Surrogate-model predictions

[estimated hybrid DFT (HSE06)] m-HfO2, Cu_i-H_i: binding energy (positive if they attract) (Fermi level at the host's own trapped hole's level) = -0.79 eV
[ML-estimated hybrid DFT (HSE06)] diamond (C), Sb_C-Fe_i (remark: shallow levels aren't counted): transition level above valence band (+3/+2) = 0.14 eV
[ML-predicted hybrid DFT (HSE06)] CuAu-type In0.5Ga0.5As, C_As-Hf_In, ordered alloy phase: binding energy (positive if they attract) (Fermi level at the valence band's top) = 0.37 eV
[estimated hybrid DFT (HSE06)] hexagonal BN, B_N-F_N (remark: shallow levels aren't counted): transition level above valence band (0/-1) = 4.38 eV
[ML-hybrid DFT (HSE06)] zinc-blende SiGe (F-43m), Be on Si's site next to Ta on Si's site, an ordered alloy: binding energy (positive if they attract) (Be_Si(-2) + Ta_Si(+1) → Be_Si–Ta_Si(-1)) = 0.69 eV
[ML-DFT (r2SCAN)] cuprite Cu2O (Pn-3m, no. 224), interstitial platinum (Pt_i) diffusion, singly positive: migration barrier = 0.83 eV
[ML-estimated DFT (r2SCAN)] Ga2O3 (C2/m), Zn migration by the vacancy mechanism, β-phase, on Ga's site, paired with a vacancy of Ga, charge -3: migration barrier = 2.08 eV
[ML-estimated hybrid DFT (HSE06)] monoclinic InGaZnO4 (P2/m, no. 10), Cd_Zn-Li_Zn, ordered alloy phase: binding energy (positive if they attract) (Cd_Zn(0) + Li_Zn(0) → Cd_Zn–Li_Zn(0)) = 0.15 eV